Machine-learning estimates, not calculations

formula, functional, remark, work of separation W_sep [J/m2]
Pnma dicobalt silicide (100)/Pa-3 magnesium ditelluride (100) junction, ML-r²SCAN+rVV10, this method failed a lab check: work of separation, 2.41
Pnma nickel monosilicide (001)/P6/mmm zirconium diboride (11-20) junction, ML-r²SCAN+rVV10, -, 3.73
I4/mmm NbGa3(112)/R-3m LiPb(11-20) junction, ML-r²SCAN+rVV10, -, 1.53
P42/mnm ZnF2(110) on P4/nmm NdOCl(001), ML-r²SCAN+rVV10, -, 0.68
Fm-3m terbium arsenide (100)/P43212 zinc diphosphide (001) junction, ML-r²SCAN+rVV10, this method failed a lab check: work of separation, 0.76
I41/amd dimolybdenum nitride (100)/R-3m RbPrSe2(0001) junction, ML-r²SCAN+rVV10, this method failed a lab check: work of separation, 0.45
P42/mnm iridium oxide (100)/Fm-3m lithium telluride (111) junction, ML-r²SCAN+rVV10, this method failed a lab check: work of separation, 1.04
Pm-3m potassium magnesium hydride (100)/F-43m gallium phosphide (110) junction, ML-r²SCAN+rVV10, -, 0.7
cobalt aluminide (110)/tungsten disilicide (001) interface, ML-r²SCAN+rVV10, "this method has passed no lab check, and failed one on pairs that react", 3.8
P63/mmc palladium monotelluride (0001)/P63mc beryllium oxide (11-20) junction, ML-r²SCAN+rVV10, this method failed a lab check: work of separation, 0.37
P42/mnm molybdenum dioxide (100)/R-3m KPrS2(0001) junction, ML-r²SCAN+rVV10, this method failed a lab check: work of separation, 0.44
P212121 KAs(001)/P4/nmm lead chlorofluoride (001) junction, ML-r²SCAN+rVV10, -, 0.31
C2/c ZnSiO3(100) on C2/c CaAl4O7(100), ML-r²SCAN+rVV10, -, 1.65
Pnma MoO3(100) on Cmc21 ZrGeTe4(010), ML-r²SCAN+rVV10, -, 0.25
R-3m Bi4Se3(0001)/P63/mmc cobalt(10-10) junction, ML-r²SCAN+rVV10, -, 1.63
P63/mmc Ru2B3(10-11)/Cmcm Hf3AlN(001) junction, ML-r²SCAN+rVV10, -, 4.53
Im-3m molybdenum(110)/I-4 zinc aluminum selenide (001) junction, ML-r²SCAN+rVV10, this method failed a lab check: work of separation, 1.85
Fm-3m lanthanum(111)/P63/mmc InGaO3(0001) junction, ML-r²SCAN+rVV10, this method failed a lab check: work of separation, 3.83
C2/c tantalum pentoxide (100)/P42/mnm titanium dioxide (110) junction, ML-r²SCAN+rVV10, -, 1.02
Im-3m Na(110) on P-6m2 NbN(10-12), ML-r²SCAN+rVV10, -, 1.7
R-3m RbTmS2(10-14)/Pm-3m scandium fluoride (110) junction, ML-r²SCAN+rVV10, -, 0.76
I41/amd tin(110)/Im-3m vanadium(110) junction, ML-r²SCAN+rVV10, -, 2.83
P-3m1 discandium carbide (10-10)/Fm-3m calcium fluoride (111) junction, ML-r²SCAN+rVV10, this method failed a lab check: work of separation, 0.96
P-3m1 Ni2In3(0001)/Pnma titanium monoboride (101) junction, ML-r²SCAN+rVV10, -, 3.1